Estimates, from a fitted model

# ML-estimated Debye temperature [K]
Ga₂Ho₃: 240
DyCoP: 350
BaCu₁₂.₉₉Ni₀.₀₁: 300
CsP2Os2: 240
Ca₂CdO₃: 490
LaSnBi: 190
LuAl₂₀C₂: 440
Pd₇As₆Pb₄: 190
Y₃S₄Pt₃: 230
YNi₂B₂C₀.₈Co₀.₂: 500
Li₀.₂₉₁Na₀.₀₀₉TaO₂: 410
BaCu₂SnS₂N₂: 290
CeTlCu4: 250
PrYAl: 230
LaGa₅Co: 360
Pd2Ta2S7: 230